Estimates for ideal, clean interfaces

Formula & Theory & Work of separation [J/m^2] \\
\hline
Zr$_{3}$AlN(021) [Cmcm]/NbPd$_{3}$(112) [I4/mmm] interface & surrogate r2SCAN+rVV10 & 4 \\